crystal	space group	method	density [g/cc]
YbCrMoO6	Pna2_1	ML-r2SCAN+U	7.0